Machine-learning estimates, not calculations

* monoclinic HfO2 (P21/c), substitutional Se on the O sublattice beside F replacing an O atom: ML-HSE06 binding energy (positive if they attract) (F_O(+1) + Se_O(+2) → F_O–Se_O(+3)) -0.13 eV